Surrogate-model predictions

CuAu-I ordered InGaAs2, Be replacing a Ga atom paired with Li in place of one Ga atom, an ordered alloy / ML-estimated HSE06 / binding energy of the pair in charge state -1: 0.09 eV
alpha-Al2O3, manganese at an aluminum site paired with a lithium atom at an interstitial site / surrogate HSE06 / fixed-charge binding energy (q = -1): 1.74 eV
zircon (ZrSiO4), Cl on O's site next to Zr on O's site / ML-predicted HSE06 / fixed-charge binding energy for Cl_O(-1) + Zr_O(-1) → Cl_O–Zr_O(-2): 1.08 eV
GaN (P63mc), Ru migration by the interstitial mechanism, wurtzite, charge +1 / ML-predicted r2SCAN / diffusion barrier: 1.23 eV
AlN, interstitial Ge atoms with charge +2, wurtzite / ML-estimated r2SCAN / hopping barrier for long-range diffusion: 0.99 eV
HfO2 (Pca21), Cu_i defect with Mg on the Hf sublattice as its nearest neighbour / surrogate HSE06 / reaction energy gain for Mg_Hf(-2) + Cu_i(+2) → Mg_Hf–Cu_i(0): 1.65 eV
orthorhombic Si2N2O, Mg_Si-Cl_i complex / ML-HSE06 (remark: shallow levels aren't counted) / thermodynamic -1/-2 level above the valence band: 4.09 eV
rhombohedral LaAlO3 (R-3c), Mg on La's site next to interstitial Fe / estimated HSE06 / binding energy in the neutral charge state: 4.49 eV
3C-SiC, Ge on the Si site beside B substituting for Si / ML-estimated HSE06 / energy released by the reaction B_Si(0) + Ge_Si(0) → B_Si–Ge_Si(0): 0 eV
Ga2O3, Pd_int carrying total charge 0, β-phase / estimated r2SCAN / migration barrier: 0.41 eV
bulk 2H-WS2, Mo on W's site next to S on W's site / surrogate HSE06 (remark: shallow levels aren't counted) / (-1/-2) level measured from the valence band maximum: 1.4 eV
diamond cubic Si (Fd-3m), Bi_Si substitution paired with a Fe atom at an interstitial site / ML-estimated HSE06 (remark: shallow levels aren't counted) / +2/+1 level below the conduction band minimum: 0.81 eV
C-type Y2O3, Mg_Y-P_O pair / ML-HSE06 (remark: shallow levels aren't counted) / thermodynamic +4/+2 level above the valence band: 2.19 eV
C54 TiSi2, interstitial O / ML-r2SCAN / migration barrier: 1.05 eV
germanium, interstitial C atoms in charge state -2 / ML-estimated HSE06 / kinetic barrier to long-range diffusion: 0.73 eV
beta-Si3N4 (P63/m), scandium atom occupying a silicon site beside hafnium replacing a silicon atom / ML-estimated HSE06 / energy released by the reaction Hf_Si(0) + Sc_Si(-1) → Hf_Si–Sc_Si(-1): -0.02 eV
In2O3 (Ia-3), vacancy-mediated Ga diffusion, bixbyite, on In's site, paired with a vacancy of In, charge -3 / ML-estimated HSE06 / diffusion barrier: 2.14 eV
rutile GeO2, B_Ge-Ca_Ge pair / ML-estimated HSE06 (remark: shallow levels aren't counted) / 0/-1 level, VBM-referenced: 0.9 eV
cubic BN, nearest-neighbor pair of a Ni interstitial and interstitial Cl / ML-estimated HSE06 / E_B (neutral): 1.31 eV
CaF2 (Fm-3m), Ni on Ca's site next to interstitial K / surrogate HSE06 (remark: shallow levels aren't counted) / location of ε(+3/+2) above the valence band edge: 0.19 eV
La2O3 (P-3m1), vacancy-mediated Cu diffusion, hexagonal, on La's site, paired with a vacancy of La, charge -4 / ML-estimated HSE06 / activation energy for migration: 1.53 eV
zinc-blende CdTe (F-43m), C on Cd's site next to Zn on Cd's site / ML-predicted HSE06 (remark: shallow levels aren't counted) / transition level above valence band (+2/0): 0.91 eV
bixbyite Sc2O3, single Cu interstitial with Al substituting for Sc as its nearest neighbour / ML-estimated HSE06 (remark: shallow levels aren't counted) / +2/+1 transition level relative to the CBM (downward): 3.26 eV
SiGe, ordered as zinc blende (the real alloy is random), H_Si substitution paired with a beryllium interstitial / estimated HSE06 / equilibrium binding energy at the conduction band's bottom: 1.49 eV
crystalline InGaZnO4, with Ga and Zn ordered in rows, Na_Zn substitution next to P replacing an In atom / ML-predicted HSE06 / binding energy (Fermi level at the conduction band's bottom): 0.59 eV
rock-salt MgO, magnesium vacancy beside phosphorus substituting for oxygen / estimated HSE06 / association energy for P_O(+3) + v_Mg(0) → P_O–v_Mg(+3): 6.1 eV
monoclinic ZrO2 (P21/c), Ca on the Zr site next to a Mn interstitial / ML-HSE06 / charge-conserving binding energy for Ca_Zr(-2) + Mn_i(+1) → Ca_Zr–Mn_i(-1): 0.82 eV
zinc-blende GaAs (F-43m), Li_Ga-Zn_Ga complex / ML-HSE06 / association energy for Li_Ga(0) + Zn_Ga(-1) + h⁺ → Li_Ga–Zn_Ga(0): 0.22 eV
hafnon, HfSiO4, complex of O on the Si site and a Zn_Hf substitution / ML-HSE06 / binding energy, neutral complex from neutral partners: 2.81 eV
zinc-blende ZnS (F-43m), W on the Zn sublattice adjacent to the La-on-Zn substitution / ML-predicted HSE06 / binding energy of the +1 complex: 0.25 eV
zinc-blende BAs, Na on B's site next to interstitial O / ML-predicted HSE06 (remark: shallow levels aren't counted) / ε(0/-1) referenced to the valence band edge: 0.89 eV
alpha-quartz SiO2 (P3221), P on O's site next to interstitial O / ML-estimated HSE06 (remark: shallow levels aren't counted) / (-1/-3) level measured from the valence band maximum: 6.51 eV